| compound | space group | theory | estimated E_gap [eV] |
|---|---|---|---|
| Y3Co14Pd2Rh6 | P-4m2 | ML-hybrid DFT (HSE06) | 0.00 |
| tetragonal MoIr4O12 | I4/mmm, #139 | ML-hybrid DFT (HSE06) | 0.00 |
| orthorhombic K2WO3(SeO3) | Pnma, #62 | ML-hybrid DFT (HSE06) | 4.95 |
| triclinic ZnSbAsO6 | P-1, #2 | ML-G0W0 with spin-orbit coupling | 4.20 |
| Sc16Si23CO72 | Cm | ML-hybrid DFT (HSE06) | 5.94 |
| GdYV2O8 | I-4m2 | ML-hybrid DFT (HSE06) | 4.50 |
| trigonal NaBaAsTe3 | P-3, #147 | ML-GW (G0W0 from r2SCAN) | 2.16 |
| Ba3Mn6Cr5O22 | Cmc21 | ML-hybrid DFT (HSE06) | 2.00 |
| orthorhombic KLaNb4O12 | Pmn2_1, #31 | ML-DD-RSH-CAM | 4.66 |
| MnTa2F11 | Ibam | ML-hybrid DFT (HSE06) | 1.80 |
| triclinic VHf7(As2O7)8 | P1, #1 | ML-hybrid DFT (HSE06) | 3.40 |
| tetragonal Cs5LuNi4O10 | I-4, #82 | ML-hybrid DFT (HSE06) | 2.56 |
| monoclinic Li3Eu2NbN4 | C2/c, #15 | ML-hybrid DFT (HSE06) | 1.61 |
| tetragonal Be19CrO20 | P-4m2, #115 | ML-hybrid DFT (HSE06) | 3.23 |
| cubic Cr6TiS8 | Fm-3m, #225 | ML-hybrid DFT (HSE06) | 0.00 |
| trigonal ThZn2P2Pd2O14 | P-3, #147 | ML-hybrid DFT (HSE06) | 1.81 |
| rhombohedral ordered CBrCl | R-3m, #166 | ML-HSE06+D3 | 4.61 |
| trigonal NaAgTiF6 | P321, #150 | ML-hybrid DFT (HSE06) | 4.35 |
| rhombohedral KNaBa2S3 | R3m, #160 | ML-hybrid DFT (HSE06) | 3.47 |
| orthorhombic MnH2Br6 | Fddd, #70 | ML-hybrid DFT (HSE06) | 0.56 |
| monoclinic Sr3Ca3Po2S2O2 | Pc, #7 | ML-hybrid DFT (HSE06) | 2.55 |
| cubic ScCoNiGa | F-43m, #216 | ML-hybrid DFT (HSE06) | 0.00 |
| KPdBr3 | P4/mmm | ML-hybrid DFT (HSE06) | 2.19 |
| monoclinic C10H19NO6 | C2, #5 | ML-hybrid DFT (HSE06) | 6.63 |
| Sr2Ag2TeSeF2 | P4mm | ML-hybrid DFT (HSE06) | 1.99 |
| rhombohedral FrK2Rh3Ta2 | R-3m, #166 | ML-hybrid DFT (HSE06) | 0.00 |
| NiGe(BO3)2 | R-3 | ML-hybrid DFT (HSE06) | 5.67 |
| tetragonal Ba2Eu4ReMn5O18 | I4/mmm, #139 | ML-hybrid DFT (HSE06) | 0.00 |
| CsLaGeSe4 | P21 | ML-hybrid DFT (HSE06) | 2.67 |
| monoclinic Ru2VO6 | P2_1/c, #14 | ML-hybrid DFT (HSE06) | 0.55 |
| triclinic TlP3Br4 | P-1, #2 | ML-hybrid DFT (HSE06) | 2.97 |
| rhombohedral In2AgTe3As | R3, #146 | ML-G0W0 with spin-orbit coupling | 0.90 |